Estimates, from a fitted model

For each compound: ML-estimated conductivity effective mass of electrons [m_e]; ML-estimated zero-frequency dielectric constant; ML-estimated Debye temperature θ_D [kelvins]; ML-estimated band gap [eV]; ML-estimated average atomic volume [Å^3]
Pb2SrSeO6: 0.73 18 238 3.37 16.49
InAlZn2O5: 0.284 9 481 3.59 11.44
Ca5Bi2.88Sb0.12: 0.410 20 203 0.56 32.1
AgNa2P: 0.305 15 259 1.24 21.9
Al0.64In0.36P: 0.388 11 407 2.35 22.1
CaLi1.2Rb0.8O2: 0.481 12 415 5.31 15.03
Al4Hf3Sr6Se18: 0.472 20 232 1.99 25.8
Ba2CuV2O8: 11.6 11 320 2.12 15.68
Cd1.15In1.7Sn0.15O3.96Se0.04: 0.216 13 356 3.14 13.37
Al2Fe2.84Co0.16Si3: 2.29 42 639 0.25 12.46
Zn0.97Cd0.03S: 0.218 8 336 3.57 20.0
Ti0.1125In1.1Cd1.45Sn0.3375O4: 0.221 19 365 3.12 12.83
Cu0.1Ag0.9Cl: 0.371 10 152 2.96 21.6
ScSeBr: 1.02 13 211 2.41 27.0
Hg3N2: 0.181 15 140 0.90 18.41
BeRb3Ge2F9: 1.24 8 219 5.62 17.46
Ag3BiS2.82O0.18: 0.414 32 133 1.60 21.7
BeSi7N10: 0.56 8 979 5.51 10.33
Na9CdSb3S10: 0.96 11 236 2.50 23.7
GaPSe4: 0.83 9 197 2.36 26.3
K4SiTe3S: 0.98 7.4 155 2.35 35.9
Na2NiS2: 2.60 11 309 1.26 19.08
CdSiN1.6As0.4: 0.250 12 456 2.42 13.64
Ba2MgAs2: 0.441 18 214 1.18 31.7
Nd1.95La0.05S3: 0.478 20 298 2.61 23.5
Tl10Cu3F16: 8.5 13 165 2.63 18.13
Hg3CuGa2Cd12Te19: 0.105 13 159 0.93 31.9
TbTeCl [P63mc]: 0.84 12 194 1.91 30.0
CdGe0.9Si0.1As2: 0.0337 16 247 0.71 24.6
Na0.7Te0.3: 0.233 7.8 209 2.43 32.1
Sn0.96Pr0.04Te: 0.093 160 198 0.22 31.8